These calculated values have been blurred a little, so none is exact

Crystal & Symmetry & System & Method & Remark & Result \\
\hline
monoclinic HfO2 & P21/c & nearest-neighbour configuration of the S-on-O substitution and the In_Hf substitutional defect & approximate HSE06 & a level of In_Hf–S_O may be missing & E_C − ε(+3/+1) 3.59 eV \\
hexagonal La2O3 & P-3m1 & single Y atom replacing La directly beside Y at a site normally held by La & approximate HSE06 & - & energy of the 0/-1 transition below the conduction band bottom -0.49 eV \\
bulk hexagonal BN & - & Si_B-V_N complex & approximate HSE06 & Si_B–v_N(0) has rearranged away from the named sites & 0/-1 thermodynamic level below the CBM 1.34 eV \\
rhombohedral LaAlO3 & - & Hf on Al's site next to N on O's site & approximate HSE06 & Hf_Al–N_O(+5) is lower with its parts further apart; Hf_Al–N_O(+5) may not be converged; Hf_Al–N_O(+4) has rearranged away from the named sites; Hf_Al–N_O(+4) may not be converged & depth of the +5/+4 level below the CBM 5.15 eV \\
B1 MgO & - & nearest-neighbour configuration of a single Sc atom replacing Mg and N occupying one O site & approximate HSE06 & - & +1/0 thermodynamic level below the CBM 5.01 eV \\
SiGe, ordered as zinc blende (the real alloy is random) & - & V_Ge-V_Si complex & approximate HSE06 & v_Ge–v_Si(0) can rearrange into a lower defect; v_Ge–v_Si can rearrange into a lower defect & CBM-referenced depth of ε(+1/0) 1.05 eV \\
4H-SiC & - & B_C-Cl_C complex & approximate HSE06 & - & 0/-1 thermodynamic level below the CBM 0.18 eV \\